# Output of a DFT surrogate for real and hypothetical materials (not simulated directly)

[ML-r²SCAN+rVV10 with HSE06 band edges] cubic CaF2 (110)/cubic MgO (100): valence offset (film less substrate) = -3.29 eV
[ML-r²SCAN+rVV10 with HSE06 band edges] cubic CdS (100)/tetragonal AlInAs2 (100) [zincblende (110)]: valence offset (film less substrate) = -1.18 eV
[ML-r²SCAN+rVV10 with HSE06 band edges] monoclinic Cu2SiSe3 (010)/tetragonal BAsO4 (100): valence offset (film less substrate) = 5.30 eV
[ML-r²SCAN+rVV10 with HSE06 band edges] trigonal Ba5Nb4O15 (0001)/orthorhombic CdP2 (100): valence offset (film less substrate) = -2.65 eV